Crystal; Symmetry; Case; Functional; Remark; Result
amorphous O49C39W12 at 2.179 g/cm³; -; -; ML-DFT-r2SCAN; a learned potential made the glass; dielectric constant κ (static) 8.7
Fe7Co; I4/mmm, No. 139; neutral vacancy on the Co sublattice (V_Co), Co-rich growth conditions; ML-DFT-r2SCAN; -; formation energy E_f 2.58 eV
ZrV3Pd2O12; P-62m, No. 189; -; ML-DFT-HSE06; -; estimated electronic band gap 0.00 eV
Ra2Ge; Fm-3m; (100) surface; ML-RPBE; -; RPBE adsorption energy of COOH -1.08 eV